According to ML-r2SCAN+rVV10, two-layer VOCl2 (remark: this method failed a lab check) has an interfacial work of separation of 0.215 J m⁻².

According to ML-r2SCAN+rVV10, bilayer NiCl2O8 (remark: this method failed a lab check) has an interfacial work of separation of 0.186 J m⁻².

According to ML-r2SCAN+rVV10, two-layer ReTeSe (remark: this method failed a lab check) has an interfacial work of separation of 0.338 J m⁻².

At the ML-r2SCAN+rVV10 level, two-layer LiB(OH)4 (remark: this method failed a lab check) shows an interfacial work of separation of 0.574 J m⁻².

According to ML-r2SCAN+rVV10, bilayer Ta2AgF12 (remark: this method failed a lab check) has an interfacial work of separation of 0.259 J m⁻².

According to ML-r2SCAN+rVV10, two-layer CrAsS4 (remark: this method failed a lab check) has an interfacial work of separation of 0.263 J m⁻².

At the ML-r2SCAN+rVV10 level, two-layer Mn2SbTe2 (remark: this method failed a lab check) shows an interfacial work of separation of 0.441 J m⁻².

According to ML-r2SCAN+rVV10, two-layer Lu2CCl2 (remark: this method failed a lab check) has an interfacial work of separation of 0.236 J m⁻².

According to ML-r2SCAN+rVV10, two-layer PbBi2S4 (remark: this method failed a lab check) has an interfacial work of separation of 0.280 J m⁻².

According to ML-r2SCAN+rVV10, two-layer AgC2O2H2S2Cl (remark: this method failed a lab check) has an interfacial work of separation of 0.295 J m⁻².

At the ML-r2SCAN+rVV10 level, two-layer SbBiO3 (remark: this method failed a lab check) shows an interfacial work of separation of 0.403 J m⁻².

At the ML-r2SCAN+rVV10 level, two-layer AlSe (remark: this method failed a lab check) shows an interfacial work of separation of 0.224 J m⁻².

At the ML-r2SCAN+rVV10 level, two-layer TeO2 (remark: this method failed a lab check) shows an interfacial work of separation of 0.448 J m⁻².

According to ML-r2SCAN+rVV10, two-layer LiInBr4O12 (remark: this method failed a lab check) has an interfacial work of separation of 0.510 J m⁻².

According to ML-r2SCAN+rVV10, two-layer TcTe2Cl2 (remark: this method failed a lab check) has an interfacial work of separation of 0.256 J m⁻².

According to ML-r2SCAN+rVV10, two-layer TaSe3 (remark: this method failed a lab check) has an interfacial work of separation of 0.381 J m⁻².